Machine-learning estimates for known or invented materials (not simulated directly).

We ran ML-HSE06 on a learned potential's paths on V(Ba) migration in rhombohedral Ba2CaB2O6 (No. 166) (ion charge: 3, path: the easiest) and found that its E_mig is 1.73 eV. When a (1 0 0) slab of orthorhombic Sn7Fe14Ga5Ti22O11 (No. 65) is calculated with ML-r2SCAN, the workfunction is 3.90 eV. When bilayer TiSe2 is calculated with ML-r²SCAN+rVV10 (remark: this method failed a lab check), the interlayer separation energy is 0.329 J/m². We ran an ML model of the study of adsorption in HSE06+D4 (starting from r²SCAN+rVV10's structures) on the (103) surface of SrZn2GeI2 (F222) and found that its energy of adsorption of CO from the D4-corrected HSE06 hybrid functional is -0.51 eV. When β-Al0.5In0.25Ga1.25O3/β-(AlxGa1−x)2O3 (x = 0.375), pseudomorphic on β-Al0.75In0.5Ga0.75O3(010) is calculated with an ML model of a dielectric-dependent hybrid+SOC (remark: this method failed a lab check), the electron barrier from β-Al0.5In0.25Ga1.25O3 into β-Al0.75Ga1.25O3 is 0.48 eV. We ran ML-RPBE on a (0 1 0) slab of orthorhombic La2As5Ga3 (No. 65) and found that its RPBE adsorption energy of O is 0.09 eV. We ran ML-r²SCAN+rVV10 on amorphous 66.7SiO2-25.6TiO2-5.1HfO2-2.6Al2O3 (mol%) (remark: a learned potential made the glass) and found that its ΔE_form is -3.08 eV atom⁻¹. When cubic KMgF3 (100) on a cubic ScAuSn (110) substrate is calculated with ML-r²SCAN+rVV10 (remark: this method failed a lab check), the work of interfacial separation is 0.72 J/m². When the MoS2 monolayer/a-Pr0.6Al0.4O1.5 interface is calculated with ML-r²SCAN with hybrid band edges (remark: a learned potential made the glass; this method failed a lab check; 4f levels left out), the conduction-band offset ΔEc (Pr0.6Al0.4O1.5 minus MoS2) is 3.45 eV. When cubic Cd5TaGa3 intermetallic (No. 200) is calculated with ML-r2SCAN, the estimated band gap Eg is 0.00 eV. We ran ML-r²SCAN+U on ZnVF5 (C2/c) and found that its estimated band gap Eg is 1.86 eV. We ran ML-r²SCAN+rVV10 on the (10-10) surface of B2S3 (P-6c2) and found that its valence band maximum below the vacuum level is 6.22 eV. When fcc Cu (110) on a spinel MgSc2S4 (110) substrate is calculated with ML-r²SCAN+rVV10 (remark: this method failed a lab check), the work of interfacial separation is 1.27 J/m². When I4/mcm Zr2Ni(101) on P63mc CdSe(10-10) is calculated with ML-r²SCAN+rVV10 (remark: this method failed a lab check), the work of interfacial separation is 2.03 J/m². We ran ML-r2SCAN on Co42Ni50Zr8 glass (remark: a learned potential made the glass) and found that its gravimetric density is 8.76 g/cm3. We ran ML-HSE06 on Cs2Hg3I8·H2Th (Cm) and found that its estimated band gap Eg is 2.91 eV. When a (0 1 3) slab of monoclinic gold indium silicide (Au4In2Si) (No. 11) is calculated with ML-r2SCAN, the surface energy per unit area is 0.62 J/m². We ran an ML model of a dielectric-dependent hybrid+SOC on KTaxNb1−xO3 (x = 0.75)/KTaxNb1−xO3 (x = 0.25), pseudomorphic on Sr0.5Pb0.5Zr0.75Ge0.25O3(001) (remark: this method failed a lab check) and found that its electron barrier from KTa0.75Nb0.25O3 into KTa0.25Nb0.75O3 is -0.35 eV. We ran ML-r²SCAN+rVV10 on tetragonal yttrium silver sulfide (YAgS2) (No. 109) (temperature: 300) and found that its average lattice thermal conductivity κL at 300 K without isotope scattering (Boltzmann transport equation, r2SCAN) is 1.22 W/m-K. When the (111) surface of ZnCu3 (Pm-3m) is calculated with ML-r2SCAN, the workfunction is 4.80 eV. When a (0001) slab of hexagonal titanium niobium tin nitride (TiNbSnN) (No. 187) is calculated with ML-r2SCAN, the workfunction is 4.94 eV. When a dilute solid solution of copper in aluminum is calculated with ML-r2SCAN, the dissolution energy from the elemental solute is -0.09 eV. We ran ML-r²SCAN+rVV10 with HSE06 band edges on Pmn21 Cu2ZnSiS4(010) on R-3m GaGeTe(0001) and found that its hole barrier from Cu2ZnSiS4 into GaGeTe is -1.12 eV. We ran ML-r²SCAN+rVV10 on cubic CsAu (110) on a trigonal Pr2O3 (01-11) substrate (remark: this method failed a lab check) and found that its work of interfacial separation is 0.54 J/m².